Properties predicted by machine learning for materials that may not exist (not calculations).

We ran ML-r2SCAN meta-GGA on a dilute Cr solute in Ti (space group P63/mmc) and found that its solution energy relative to the elemental solute is 0.58 eV.
When a dilute Bi solute in Cr (space group Im-3m) is calculated with ML-r2SCAN meta-GGA, the solution energy relative to the elemental solute is 2.97 eV.
We ran ML-r2SCAN+rVV10 on a dilute Te impurity in Sb (space group R-3m, #166) and found that its solution energy relative to the elemental solute is -0.04 eV.
We ran ML-r2SCAN meta-GGA on a dilute O solute in Mg (space group Fm-3m) and found that its solution energy relative to the elemental solute is -3.34 eV.
When a dilute Ba impurity in Bi (space group R-3m, #166) is calculated with ML-r2SCAN+rVV10, the solution energy relative to the elemental solute is -1.31 eV.
When a dilute Bi impurity in Fe (space group Fm-3m, #225) is calculated with ML-r2SCAN meta-GGA, the solution energy relative to the elemental solute is 2.58 eV.
When a dilute As impurity in Ge (space group P6_3/mmc, #194) is calculated with ML-r2SCAN meta-GGA, the solution energy relative to the elemental solute is 0.22 eV.
When a dilute Mn impurity in Ta (space group Im-3m, #229) is calculated with ML-r2SCAN meta-GGA, the solution energy relative to the elemental solute is 0.27 eV.
When a dilute Te impurity in Nb (space group Im-3m, #229) is calculated with ML-r2SCAN meta-GGA, the solution energy relative to the elemental solute is -0.65 eV.